amorphous Si81Co10Sc9 oxide; ML-r²SCAN+rVV10 (remark: a learned potential made the glass); per-atom formation energy -2.96 eV/atom
a-Se55In24As21; ML-r²SCAN+rVV10 (remark: a learned potential made the glass); per-atom formation energy -0.35 eV/atom
a-Te54S34Ge9Se3; ML-r²SCAN+rVV10 (remark: a learned potential made the glass); per-atom formation energy 0.03 eV/atom
amorphous Zr71Ta14Ge9Nb6 oxide; ML-r²SCAN+rVV10 (remark: a learned potential made the glass); per-atom formation energy -3.34 eV/atom
a-ZnO-SiO2-WO3-Ga2O3 (molar ratio 40.8:34.6:19.9:4.7); ML-r²SCAN+rVV10 (remark: a learned potential made the glass); per-atom formation energy -2.28 eV/atom
a-SnO2-Lu2O3-WO3 (molar ratio 77.6:9.3:13.1); ML-r²SCAN+rVV10 (remark: a learned potential made the glass); per-atom formation energy -2.10 eV/atom
a-ZnO-In2O3-SiO2 (molar ratio 67:11.7:21.2); ML-r²SCAN+rVV10 (remark: a learned potential made the glass); per-atom formation energy -1.95 eV/atom
amorphous Zr61Ti20Bi19 oxide; ML-r²SCAN+rVV10 (remark: a learned potential made the glass); per-atom formation energy -3.22 eV/atom